Q: What does ML-r²SCAN give for nitrogen in molybdenum at 650 K?
A: The ΔG_seg at grain boundaries is -2.13 eV.

Task: estimate the ML-r²SCAN result for yttrium in iridium at 400 K.
Answer: ΔG_seg at grain boundaries -1.50 eV

Task: estimate the ML-r²SCAN result for cadmium in copper at 550 K.
Answer: ΔG_seg at grain boundaries -0.51 eV

Q: What does ML-r²SCAN give for Br in Cu at 550 K?
A: The ΔG_seg at grain boundaries is -1.14 eV.

Q: What does ML-r²SCAN give for gold in nickel at 750 K?
A: The ΔG_seg at grain boundaries is -0.60 eV.

Q: What does ML-r²SCAN give for mercury in iridium at 600 K?
A: The ΔG_seg at grain boundaries is -0.99 eV.

Q: What does ML-r²SCAN give for Tl in Ti at 700 K?
A: The ΔG_seg at grain boundaries is -0.33 eV.

Q: What does ML-r²SCAN give for Be in Ta at 500 K?
A: The ΔG_seg at grain boundaries is -1.78 eV.

Q: What does ML-r²SCAN give for As dissolved in Co (hcp) at 600 K?
A: The ΔG_seg at grain boundaries is -0.50 eV.

Task: estimate the ML-r²SCAN result for Ir in Al at 450 K.
Answer: ΔG_seg at grain boundaries -0.63 eV

Task: estimate the ML-r²SCAN result for hydrogen in silver at 750 K.
Answer: ΔG_seg at grain boundaries 0.01 eV

Q: What does ML-r²SCAN give for vanadium in aluminum at 750 K?
A: The ΔG_seg at grain boundaries is -0.22 eV.

Q: What does ML-r²SCAN give for bismuth in silver at 650 K?
A: The ΔG_seg at grain boundaries is -0.32 eV.

Q: What does ML-r²SCAN give for Cd in Cu at 900 K?
A: The ΔG_seg at grain boundaries is -0.49 eV.

Q: What does ML-r²SCAN give for phosphorus in aluminum at 700 K?
A: The ΔG_seg at grain boundaries is -0.57 eV.

Q: What does ML-r²SCAN give for iodine in aluminum at 450 K?
A: The ΔG_seg at grain boundaries is -1.81 eV.

Q: What does ML-r²SCAN give for Hg in Cu at 400 K?
A: The ΔG_seg at grain boundaries is -0.55 eV.

Q: What does ML-r²SCAN give for magnesium in copper at 700 K?
A: The ΔG_seg at grain boundaries is -0.45 eV.

Q: What does ML-r²SCAN give for Sc in Mo at 850 K?
A: The ΔG_seg at grain boundaries is -0.48 eV.

Task: estimate the ML-r²SCAN result for selenium in copper at 750 K.
Answer: ΔG_seg at grain boundaries -0.79 eV

Q: What does ML-r²SCAN give for technetium in copper at 650 K?
A: The ΔG_seg at grain boundaries is -0.30 eV.

Task: estimate the ML-r²SCAN result for potassium in tantalum at 600 K.
Answer: ΔG_seg at grain boundaries -1.77 eV

Q: What does ML-r²SCAN give for tellurium in aluminum at 650 K?
A: The ΔG_seg at grain boundaries is -1.08 eV.

Q: What does ML-r²SCAN give for Ge in Cu at 800 K?
A: The ΔG_seg at grain boundaries is -0.38 eV.

Q: What does ML-r²SCAN give for Tc in Ta at 450 K?
A: The ΔG_seg at grain boundaries is -0.21 eV.

Q: What does ML-r²SCAN give for nitrogen in gold at 550 K?
A: The ΔG_seg at grain boundaries is -0.34 eV.

Task: estimate the ML-r²SCAN result for titanium in gold at 900 K.
Answer: ΔG_seg at grain boundaries -0.12 eV

Task: estimate the ML-r²SCAN result for barium in tungsten at 500 K.
Answer: ΔG_seg at grain boundaries -3.08 eV

Task: estimate the ML-r²SCAN result for Ir in Mo at 550 K.
Answer: ΔG_seg at grain boundaries -1.29 eV

Task: estimate the ML-r²SCAN result for manganese in copper at 450 K.
Answer: ΔG_seg at grain boundaries -0.24 eV

Task: estimate the ML-r²SCAN result for thallium in tungsten at 600 K.
Answer: ΔG_seg at grain boundaries -1.89 eV